Surrogate-model predictions (not simulated directly):

Formula; Space group; System; Theory; Remark; Acceptor level (-/0) above E_v [eV]
tetragonal As4 Ca1 Si2 Zn1; I-4, no. 82; Zn monovacancy; ML-DD-RSH-CAM; further charges may be stable; 0.2
orthorhombic Ca1 H2; Pnma, no. 62; H monovacancy; ML-DD-RSH-CAM; further charges may be stable; 4.6
orthorhombic Ga1 Li3 S3; Pnma, no. 62; Pm-on-Li substitution; ML-HSE06; "further charges may be stable; 4f levels left out"; 3.8
monoclinic B2 Cu2 S3 Se1; C2, no. 5; N-on-S substitution; ML-r2SCAN with HSE06 band edges; further charges may be stable; 0.2
YZn3N3; P63/mmc; Mg on Y's site; ML-HSE06; further charges may be stable; 0.0
monoclinic Al1 In3 N4; Cm, no. 8; vanadium-on-In substitution; ML-HSE06; further charges may be stable; 2.0
orthorhombic Ag9 As1 O4 P2 Se8; Fddd, no. 70; Ag monovacancy; ML-r2SCAN with HSE06 band edges; further charges may be stable; 0.1
monoclinic Bi1 Cr1 Se3; P21/m, no. 11; Bi monovacancy; ML-DD-RSH-CAM; further charges may be stable; 0.0
cubic Hf3 N4; I-43d, no. 220; Fe-on-Hf substitution; ML-r2SCAN with HSE06 band edges; further charges may be stable; 0.3
tetragonal K1 O4 Tc1; I41/a, no. 88; Zn-on-Tc substitution; ML-DD-RSH-CAM; further charges may be stable; 5.0
ZnSc2O4 spinel; -; Pd-on-Zn substitution; ML-r2SCAN with HSE06 band edges; further charges may be stable; 3.8
tetragonal Ga1 In1 P2; I-42d, no. 122; interstitial P; ML-HSE06; further charges may be stable; 1.3
CuHg2InS4; Pmn21; Mg on In's site; ML-HSE06; further charges may be stable; 0.0
rhombohedral Al2 O3; R-3c, no. 167; Mg-on-Al substitution; ML-PBE0; further charges may be stable; 1.2
rhombohedral F3 In1; R-3c, no. 167; Cr-on-In substitution; ML-r2SCAN with HSE06 band edges; further charges may be stable; 6.4
tetragonal As1 F1 Sr1 Zn1; P4/nmm, no. 129; Zn-on-Sr antisite defect; ML-HSE06; further charges may be stable; 0.9
tetragonal Ca2 Ge1 Mg2 Si1; P4mm, no. 99; Mg monovacancy; ML-r2SCAN with HSE06 band edges; further charges may be stable; 0.0
rhombohedral B2 O6 Zn3; R-3c, no. 167; B monovacancy; ML-r2SCAN with HSE06 band edges; further charges may be stable; 2.3
orthorhombic Au1 In1 Se3 Sn1; Cmcm, no. 63; Mg-on-In substitution; ML-HSE06; further charges may be stable; 0.0
trigonal Al2 C6 Mg1 Si4; P-3m1, no. 164; Ge-on-Si substitution; ML-r2SCAN with HSE06 band edges; further charges may be stable; 2.7
BaSO4·H2O; C2/c; interstitial O; ML-DD-RSH-CAM; further charges may be stable; 5.2
schafarzikite-type MgSb2O4; -; N-on-O substitution; ML-HSE06; further charges may be stable; 1.2
rhombohedral Al1 In1 Sb2; R3m, no. 160; Pt-on-Al substitution; ML-r2SCAN+rVV10 with HSE06 band edges; further charges may be stable; 0.4
hexagonal Mo1 Pt1 S2 Se2; P-6m2, no. 187; Se monovacancy; ML-DD-RSH-CAM; further charges may be stable; 0.9